Estimates, from a fitted model

Columns: ML-estimated melting temperature [K]; ML-estimated formation enthalpy [eV/atom]
SrHg3, 846 -0.42
Cs₂OsSeCl₅, 744 -1.4
LiBr₀.₇₁Cl₀.₂₉, 810 -1.9
Eu₂Sn, 1535 -0.77
Rb3SmI6, 895 -1.7
DyAg(GeS₃)₂, 1127 -0.9
Rb₁₂P₄S₁₃, 943 -1.2
AgC₁₂, 1654 0.25
Rb₂PbBr₇Cl, 573 -1.1
CsCdH3, 561 -0.15
Tb2Zn2Se5, 1506 -1.5
S₂Ca, 1404 -1.6
LuSi, 2136 -0.9
RuSr₂F₇, 1240 -3.3
DyInO₃, 2344 -2.9
YbAuSe₃, 1162 -0.9